Properties predicted by machine learning (not simulated directly):

Task: estimate the ML-r2SCAN meta-GGA result for BiSb5O14 (P21).
Answer: bulk modulus 136 GPa